Machine-learning estimates, not calculations

Task: estimate the surrogate r²SCAN+rVV10 result for palladium(110) with a V6Si5(011) overlayer.
Answer: work of separation 4.5 J/m²